compound  method  remark  result
amorphous Te32Se68  ML-HSE  a learned potential made the glass  estimated gap without tail states 1.56 eV
melt-quenched amorphous Si–Y–Sc–O (22.1 at.% Si, 9.6 at.% Y, 3.9 at.% Sc and 64.4 at.% O)  ML-r²SCAN  a learned potential made the glass  estimated gap with tail states 4.62 eV